Estimated by a model fitted to DFT

ScB₂ (101̄1) deposited on GaF₃ (101̄4); ML-estimated r²SCAN+rVV10 (remark: this method failed a lab check: work of separation); work of separation per unit area 2.3 J m⁻²
PdCu₃ (110) deposited on CuAlTe₂ (110); ML-estimated r²SCAN+rVV10 (remark: this method failed a lab check: work of separation); work of separation per unit area 1.8 J m⁻²
I41md NbAs(001) on R-3m NaYS2(10-14); ML-estimated r²SCAN+rVV10 (remark: this method failed a lab check: work of separation); work of separation per unit area 1.2 J m⁻²
PtCoO₂ (0001) deposited on Ag₂SO₄ (001); ML-estimated r²SCAN+rVV10 (remark: this method failed a lab check: work of separation); work of separation per unit area 2.4 J m⁻²